Machine-learning estimates, not calculations

According to surrogate HSE06, Bi on Ge's site next to interstitial Cu in diamond-cubic Ge (Fd-3m) has a binding energy (positive if they attract) (Bi_Ge(+1) + Cu_i(+1) → Bi_Ge–Cu_i(+2)) of -0.32 eV.
At the surrogate HSE06 level, Cl on O's site next to La on Y's site in cubic Y2O3 (Ia-3) shows a binding energy (positive if they attract) (Cl_O(-1) + La_Y(0) → Cl_O–La_Y(-1)) of 0.28 eV.
According to ML-predicted HSE06, the Se–Mg complex (Se(N)–Mg(B)) in hexagonal BN has a binding energy (positive if they attract) (between neutral defects) of 4.97 eV.
At the surrogate HSE06 level, the Sr–Li complex (Sr(Al)–Li(Al)) in wurtzite AlN (No. 186) shows a binding energy (positive if they attract) (Li_Al(-2) + Sr_Al(-1) → Li_Al–Sr_Al(-3)) of -0.75 eV.
At the surrogate HSE06 level, the Fe–Te complex (Fe(i)–Te(Si)) in diamond cubic Si shows a binding energy (positive if they attract) (Fermi level at the valence band's top) of -0.6 eV.
According to surrogate HSE06, the Mn–Cu complex (Mn(i)–Cu(i)) in β-CSi has a binding energy (positive if they attract) (Cu_i(+1) + Mn_i(0) → Cu_i–Mn_i(+1)) of 0.73 eV.
According to ML-HSE06, O on N's site next to interstitial Mn in beta-Si3N4 (P63/m) has a binding energy (positive if they attract) (O_N(-1) + Mn_i(-1) → O_N–Mn_i(-2)) of 1.64 eV.
According to ML-HSE06, Cl on O's site next to Ni on Mg's site in MgO (Fm-3m) has a binding energy (positive if they attract) (Fermi level at the valence band's top) of -0.45 eV.
According to surrogate HSE06, the Hf–Al complex (Hf(i)–Al(Si)) in hafnon (HfO4Si) has a binding energy (positive if they attract) (Al_Si(-1) + Hf_i(+4) → Al_Si–Hf_i(+3)) of 2.43 eV.
At the ML-predicted HSE06 level, the Li–Al complex (Li(La)–Al(La)) in hexagonal La2O3 (No. 164) shows a binding energy (positive if they attract) (Al_La(0) + Li_La(0) → Al_La–Li_La(0)) of 0.52 eV.
According to ML-estimated HSE06, the N–Ca complex (N(O)–Ca(Zr)) in monoclinic ordered Hf0.5Zr0.5O2 (No. 7) (an ordered alloy) has a binding energy (positive if they attract) (Ca_Zr(0) + N_O(+3) → Ca_Zr–N_O(+3)) of 2.36 eV.
According to ML-HSE06, the Cl–Fe complex (Cl(i)–Fe(Ga)) in β-Ga2O3 (No. 12) has a binding energy (positive if they attract) (Fermi level at the conduction band's bottom) of 0.23 eV.
According to estimated HSE06, the S–Lu complex (S(O)–Lu(Hf)) in o-HfO2 (No. 29) has a binding energy (positive if they attract) (Lu_Hf(-1) + S_O(+4) → Lu_Hf–S_O(+3)) of 0.97 eV.
At the ML-HSE06 level, the P–Hf complex (P(Si)–Hf(Si)) in orthorhombic N2OSi2 (No. 36) shows a binding energy (positive if they attract) (between neutral defects) of 0.82 eV.
According to surrogate HSE06, interstitial H next to interstitial Ni in monoclinic ZrO2 (P21/c) has a binding energy (positive if they attract) (between neutral defects) of 1.04 eV.
At the ML-estimated HSE06 level, the Ti–Na complex (Ti(Al)–Na(Al)) in rhombohedral AlLaO3 (No. 167) shows a binding energy (positive if they attract) (Na_Al(-2) + Ti_Al(0) → Na_Al–Ti_Al(-2)) of 0.05 eV.